Ti2GeO6 (space group P2/m, no. 10), at 300 K
functional: ML-r2SCAN
lattice thermal conductivity κl in the absence of isotopic disorder: 7.1 W/m·K